Machine-learning estimates, not calculations

crystalline InGaZnO4, with Ga and Zn ordered in rows, Se_O-V_Zn pair by surrogate HSE06 → reaction energy gain for Se_O(+3) + v_Zn(+1) → Se_O–v_Zn(+4) 4.7 eV
2H-WS2, V_S-Co_i pair by ML-HSE06 → binding energy of the complex formed via v_S(0) + Co_i(+1) → v_S–Co_i(+1) 0.58 eV
polar orthorhombic HfO2, Lu_Hf-Fe_i pair by surrogate HSE06 → charge-neutral pair binding energy 3.43 eV
monoclinic ZrO2, nearest-neighbor pair of a Cu_i interstitial and a Ti_Zr substitution by ML-estimated HSE06 → binding energy of the +2 complex 0.38 eV